Crystal  Symmetry  Method  Estimated band gap [eV]
Fr$_2$LuAgBr$_6$  Fm-3m, #225  ML-r2SCAN+rVV10  3.6